The (321) surface of In2BaSe4 (space group I4/m) (from the bulk band edges) was studied in ML-r2SCAN+rVV10, where its valence band maximum below the vacuum level equals 5.95 eV.